Estimates, from a fitted model

Columns: ML-estimated mean atomic volume [Å³]; ML-estimated melting point [K]
holmium gallium iron silicide (Ho3Ga2Fe3Si): 18.04 1500
strontium nickel arsenide (SrNiAs): 21.8 1400
magnesium chromium rhodium oxide (MgCr1.92Rh0.08O4): 10.36 2500
niobium bismuth sulfide (Nb4BiS2): 18.51 1800
Fe3V2H16O16 [C2/m, No. 12]: 8.30 750
Mn2ClO: 16.18 1300
CsK2LiSe2N4: 23.6 690
zinc thallium nitride (Zn7Tl3N2): 17.34 630
Sr2Cl2O: 24.0 1400
Co2GeTeO4: 13.81 1400
Tl9H6O3Re: 18.67 550
cerium zinc silicide (CeZnSi3): 19.07 1400
europium nickel sulfide (EuNiS2): 19.49 1500
AlCd2SbCl4: 28.3 730
Ce3Ir4Ga13 intermetallic: 17.88 1400
H4C6Se3O2: 13.86 510
CaVSi2O7: 11.50 1800
InSbF4: 16.80 710
LaRh intermetallic [Pm-3m, No. 221]: 23.0 1500
K2SrTa6Cl18: 24.5 910
GaPH8C3Cl3: 14.36 320
HoHSe2: 22.3 1100
KAsF4 [P4/nmm, No. 129]: 16.94 470
CoMoH8C2S2O4: 11.56 620